Learned estimates of DFT results for materials that may not exist (not first-principles results)

With ML-r2SCAN+rVV10 with HSE06 band edges, we obtain for a Fe(110) contact to HfS<sub>3</sub>(001) (remark: this method failed a lab check) an electron barrier height of 0.19 eV.
Calculations on a ZrPtGe(100) contact to cubic CdSe(100) with ML-r2SCAN+rVV10 with HSE06 band edges (remark: this method failed a lab check) yield an electron barrier height of 0.01 eV.